# Values estimated by a neural network for known or invented materials (not simulated directly)

## NaNH2 (space group P21/m), (111) surface, from the bulk band edges
ML-r2SCAN+rVV10 results
VBM depth below vacuum: 4.1 eV

## a-Si31C25H44 (at.%, 1.929 g/cm3)
ML-r2SCAN+rVV10 results
remark: a learned potential made the glass
per-atom formation energy: 0.0 eV/atom

## Ba2IrCu (space group Imm2, #44)
ML-r2SCAN meta-GGA results
formation enthalpy: -0.1 eV/atom

## CdGaSbS (space group Pca21, #29)
ML-HSEsol results
predicted E_gap: 1.4 eV

## Mg2BrCl3 (space group R-3m, #166), Cl-site S
ML-r2SCAN+rVV10 with HSE06 band edges results
remark: further charges may be stable
acceptor ionization energy (-/0): 2.5 eV

## MnRhCuGa (space group I-4m2)
ML-r2SCAN meta-GGA results
bulk elastic modulus: 161 GPa

## LaIn3Te6 (space group P21/m, #11)
ML-r2SCAN meta-GGA results
lattice contribution to the thermal conductivity at 300 K (directional average, single isotope per element, r2SCAN + BTE): 0.6 W m⁻¹ K⁻¹

## ZrSeO (space group P-3m1), temperature: 300
ML-r2SCAN+rVV10 results
lattice contribution to the thermal conductivity at 300 K (directional average, single isotope per element, r2SCAN + BTE): 13 W m⁻¹ K⁻¹

## a-(SiO2)0.734(Li2O)0.146(B2O3)0.12
ML-r2SCAN meta-GGA results
remark: a learned potential made the glass
DC dielectric constant: 4.8

## AgBe2GaS4 (space group I-42m, #121), S vacancy defect, in the growth that favours it most
ML-r2SCAN with HSE06 band edges results
remark: further charges may be stable
formation energy ΔE_f with the Fermi level at the center of the bandgap: 1.9 eV

## InVF3 (space group Imma, #74)
ML-r2SCAN+U results
formation enthalpy: -2.5 eV/atom

## SnTa2O6 (space group P-31m, #162), (10-12) slab
ML-r2SCAN meta-GGA results
surface formation energy: 0.5 J m⁻²

## ZnMgTe2 (space group R3m, #160)
ML-HSE06+D3 results
total (electronic + ionic) dielectric constant: 9

## CdSe0.5S0.5/MgTe0.5625S0.4375 interface grown on InP(110)
ML-HSE06 with spin–orbit coupling results
remark: this method failed a lab check
valence band offset ΔE_v (positive if lower in MgS0.4375Te0.5625): -0.3 eV

## HfNbReW3 (space group R-3m, #166), Hf–W antisite pair, charge: 0
ML-r2SCAN meta-GGA results
antisite pair formation energy (nearby sites): 0.4 eV

## Li3Lu3Mg9In2N12 (space group P4mm)
ML-r2SCAN meta-GGA results
G: 88 GPa